Calculated results with some random noise added

Calculations on interstitial In atoms in charge state +3 in rutile GeO2 with approximate HSE06 (remark: In r2SCAN a form with the displaced host atom further from the guest, or the host further rearranged, lies up to 0.5 eV below the lowest compact form) yield a migration barrier (along [0 0 1]) of 0.71 eV.
With approximate HSE06, we obtain for the La-on-Hf substitution adjacent to one Li atom in an interstitial position in monoclinic HfO2 (remark: some electrons of La_Hf–Li_i(-1) may be the host's own; some electrons of La_Hf–Li_i(-2) may be the host's own) a ε(-1/-2) − E_V of 5.85 eV.
With approximate HSE06, we obtain for a complex of phosphorus on the silicon site and a missing germanium atom in SiGe, ordered as zinc blende (the real alloy is random) (remark: P_Si–v_Ge(+1) can rearrange into a lower defect; P_Si–v_Ge(0) can rearrange into a lower defect; at or just beyond a band edge in HSE06) a depth of the +1/0 level below the CBM of 1.49 eV.
Calculations on O at an interstitial site adjacent to interstitial O in β-Si3N4 with approximate HSE06 (remark: O_i–O_i(-4) may not be converged; O_i–O_i can rearrange into a lower defect) yield a E(-2/-4) − E_VBM of 4.35 eV.
With approximate r2SCAN, we obtain for mobile interstitial Be, q = +2 in Al2O3 (space group C2/m) (θ-phase) a long-range migration barrier (along [0 1 0]) of 0.56 eV.
Calculations on the F_O substitutional defect immediately neighbouring La on the Zr sublattice in zircon-type ZrSiO4 with approximate HSE06 yield a complex binding energy, F_O(+1) + La_Zr(0) → F_O–La_Zr(+1) of 0.75 eV.
With approximate HSE06, we obtain for Sn occupying one Ga site next to Sn on the Ga sublattice in InGaZnO4 (space group P2/m) (an ordered alloy) a neutral complex dissociation energy of -0.77 eV.
Calculations on a nearest-neighbor pair of a missing Al atom and Sc in place of one Al atom in wurtzite AlN with approximate HSE06 (remark: Sc_Al–v_Al can rearrange into a lower defect; v_Al can rearrange into a lower defect) yield a binding energy of the pair in charge state -2 of 0.1 eV.
With approximate HSE06, we obtain for a nearest-neighbor pair of a H atom at an interstitial site and a Sn atom occupying a Ga site in wurtzite GaN an energy of the +2/0 transition below the conduction band bottom of 1.43 eV.
Calculations on B on Ge's site next to Ga on Ge's site in germanium with approximate HSE06 yield a binding energy (positive if they attract) (Fermi level at mid-gap) of -0.36 eV.
With approximate r2SCAN, we obtain for vacancy-mediated F diffusion in In2O3 (space group Ia-3) (bixbyite, on O's site, paired with a vacancy of O, charge +3) (remark: The guest and the vacancy have formal charges of one sign, so they may repel, and be kept together only by the definition) a migration barrier (in all three dimensions) of 1.22 eV.
With approximate HSE06, we obtain for the V_Hf-H_i pair in HfZrO4 (space group Pc) (an ordered alloy) (remark: v_Hf–H_i(-5) may not be converged; v_Hf can rearrange into a lower defect) a charge-conserving binding energy for v_Hf(-4) + H_i(-1) → v_Hf–H_i(-5) of 0.1 eV.
Calculations on the Al_Y-V_O pair in cubic Y2O3 with approximate HSE06 yield a reaction energy gain for Al_Y(0) + v_O(0) → Al_Y–v_O(0) of 0.1 eV.
With approximate HSE06, we obtain for a nearest-neighbor pair of a K_i interstitial and boron in place of one silicon atom in α-quartz SiO2 (remark: the host may rearrange around B_Si–K_i(-2); some electrons of B_Si–K_i(-2) may be the host's own; the host may rearrange around K_i(-1)) a binding energy of the pair in charge state -2 of -0.88 eV.
With approximate r2SCAN, we obtain for the 0 state of S on C moving with a neighbouring V_C in C (space group Fd-3m) (diamond-cubic) (remark: The program warned of excitonic_instability at the lowest form or on the highest hop, so an electronic state may not be the lowest) a migration energy (in all three dimensions) of 7.84 eV.
Calculations on one P atom in place of a host Si atom adjacent to P substituting for C in 4H-SiC with approximate HSE06 yield a fixed-charge binding energy for P_C(+1) + P_Si(+1) + 2 e⁻ → P_C–P_Si(0) of 0.73 eV.